Properties predicted by machine learning (not calculations):

With ML-r²SCAN, we obtain for the LiY₃Cu₂ (011̄1) surface [P3̄m1] a work function φ of 2.9 eV.

Calculations on Sc migration by the vacancy mechanism in Sc5Zn2Te2 [P2] (path: the easiest) with ML-r2SCAN on a learned potential's paths yield a migration barrier of 1.1 eV.